Predictions of a model fitted to DFT for known or invented materials (not calculations):

According to ML-DFT (r2SCAN), GaSn2 (#12) has a resistivity times mean free path along best axis of 6.9 ×10⁻¹⁶ Ω m².
According to ML-DFT (r2SCAN), CaZn6As4 (#187) has a resistivity times mean free path along best axis of 48.2 ×10⁻¹⁶ Ω m².
According to ML-DFT (r2SCAN), Ba2Ge2In3 (#38) has a resistivity times mean free path along best axis of 23.9 ×10⁻¹⁶ Ω m².
At the ML-DFT (r2SCAN) level, SrLaGa2Ni (#63) shows a resistivity times mean free path along best axis of 15.2 ×10⁻¹⁶ Ω m².
According to ML-DFT (r2SCAN), BaNi2Mn (#59) has a resistivity times mean free path along best axis of 17.4 ×10⁻¹⁶ Ω m².
According to ML-DFT (r2SCAN), Y3Pt4Si4 (#71) has a resistivity times mean free path along best axis of 12.1 ×10⁻¹⁶ Ω m².
According to ML-DFT (r2SCAN), CaPd3 (#166) has a resistivity times mean free path along best axis of 14.6 ×10⁻¹⁶ Ω m².
At the ML-DFT (r2SCAN) level, Ba2AuRh5 (#63) shows a resistivity times mean free path along best axis of 14.1 ×10⁻¹⁶ Ω m².
According to ML-DFT (r2SCAN), ErCr2Si2 (#139) has a resistivity times mean free path along best axis of 18.0 ×10⁻¹⁶ Ω m².
At the ML-DFT (r2SCAN) level, Sc2SnRu (#194) shows a resistivity times mean free path along best axis of 16.1 ×10⁻¹⁶ Ω m².
At the ML-DFT (r2SCAN) level, Sc8P3CSe4 (#166) shows a resistivity times mean free path along best axis of 17.3 ×10⁻¹⁶ Ω m².
At the ML-DFT (r2SCAN) level, MgRh3Al2 (#123) shows a resistivity times mean free path along best axis of 15.1 ×10⁻¹⁶ Ω m².
According to ML-DFT (r2SCAN), Ca3Al (#62) has a resistivity times mean free path along best axis of 58.5 ×10⁻¹⁶ Ω m².
According to ML-DFT (r2SCAN), Pd8Mn2Cu (P4/mmm) has a resistivity times mean free path along best axis of 11.4 ×10⁻¹⁶ Ω m².
According to ML-DFT (r2SCAN), SmCrSi (#129) has a resistivity times mean free path along best axis of 30.3 ×10⁻¹⁶ Ω m².
According to ML-DFT (r2SCAN), ScZrAu (#107) has a resistivity times mean free path along best axis of 13.4 ×10⁻¹⁶ Ω m².